- lanthanum iron nitride LaFeN<sub>3</sub> in P-1: ML-DFT (r2SCAN) product of bulk resistivity and mean free path (ρ<sub>0λ</sub>) along the optimal axis 202 ×10⁻¹⁶ Ω m²